Ni2S (P-3m1, no. 164)
functional: ML-r²SCAN
minimum plasma energy ħω_p: 3.37 eV

CuMgSeS (R3m)
functional: ML-r²SCAN
minimum plasma energy ħω_p: 2.45 eV

YCrSi2 (Cmcm, no. 63)
functional: ML-r²SCAN
minimum plasma energy ħω_p: 1.57 eV

Y4CoAu (P4/mcc)
functional: ML-r²SCAN
minimum plasma energy ħω_p: 1.65 eV

Hf9Al4Cu2AgIr2 (Pm, no. 6)
functional: ML-r²SCAN
minimum plasma energy ħω_p: 1.30 eV

Sr15Sn (P-6m2, no. 187)
functional: ML-r²SCAN
minimum plasma energy ħω_p: 1.15 eV

Fe3PdRh2Au (C2/m, no. 12)
functional: ML-r²SCAN
minimum plasma energy ħω_p: 4.54 eV

Li5NiSe4 (I4/mmm, no. 139)
functional: ML-r2SCAN+rVV10
minimum plasma energy ħω_p: 0.45 eV

NiZn4 (I4/mmm, no. 139)
functional: ML-r²SCAN
minimum plasma energy ħω_p: 6.87 eV

HfNbC2 (P4/mmm, no. 123)
functional: ML-r²SCAN
minimum plasma energy ħω_p: 5.99 eV

Mn5Pd6Au (Immm, no. 71)
functional: ML-r²SCAN
minimum plasma energy ħω_p: 2.82 eV

Si2Te3 (R-3m, no. 166)
functional: ML-r2SCAN+rVV10
minimum plasma energy ħω_p: 2.81 eV

SrZn6Ga3Cu2 (Cmmm, no. 65)
functional: ML-r²SCAN
minimum plasma energy ħω_p: 4.65 eV

Y2In5B8Ir4 (R3m, no. 160)
functional: ML-r²SCAN
minimum plasma energy ħω_p: 1.55 eV

InSc4S5 (I4/m)
functional: ML-r²SCAN
minimum plasma energy ħω_p: 3.01 eV

Rh2HgInB (P4/mmm)
functional: ML-r²SCAN
minimum plasma energy ħω_p: 3.32 eV

Sr2AuZn (P2_1/m, no. 11)
functional: ML-r²SCAN
minimum plasma energy ħω_p: 2.85 eV

LaPd2In5 (P63mc)
functional: ML-r²SCAN
minimum plasma energy ħω_p: 3.42 eV

Y2Rh3Pd (R-3m, no. 166)
functional: ML-r²SCAN
minimum plasma energy ħω_p: 3.44 eV

Y16Mn4Co3Au9 (P4/mmm)
functional: ML-r²SCAN
minimum plasma energy ħω_p: 2.38 eV

Ir3Ru (P63/mmc)
functional: ML-r²SCAN
minimum plasma energy ħω_p: 8.12 eV

Zr3Na5 (P4/mmm, no. 123)
functional: ML-r²SCAN
minimum plasma energy ħω_p: 1.47 eV

Sc2Zn4GaNi4P (F222, no. 22)
functional: ML-r²SCAN
minimum plasma energy ħω_p: 3.06 eV

Ta2Ga40Ag3Pd10 (I4_1/a, no. 88)
functional: ML-r²SCAN
minimum plasma energy ħω_p: 2.73 eV

Co6Ga2Al (C2/m, no. 12)
functional: ML-r²SCAN
minimum plasma energy ħω_p: 4.88 eV

Ba2CaYHf8Te22 (Cmce, no. 64)
functional: ML-r2SCAN+rVV10
minimum plasma energy ħω_p: 0.53 eV

Mn3Ru2Ga3 (Cmcm, no. 63)
functional: ML-r²SCAN
minimum plasma energy ħω_p: 1.93 eV

YAg2Al2 (I4/mmm, no. 139)
functional: ML-r²SCAN
minimum plasma energy ħω_p: 5.70 eV

HfTi2Si3 (R-3m)
functional: ML-r²SCAN
minimum plasma energy ħω_p: 2.70 eV

Nb3PdRu2 (Cmmm, no. 65)
functional: ML-r²SCAN
minimum plasma energy ħω_p: 3.28 eV

Mo26H22N6I8 (P-1, no. 2)
functional: ML-r2SCAN+rVV10
minimum plasma energy ħω_p: 0.69 eV

VMoAu3 (Cmcm)
functional: ML-r²SCAN
minimum plasma energy ħω_p: 2.30 eV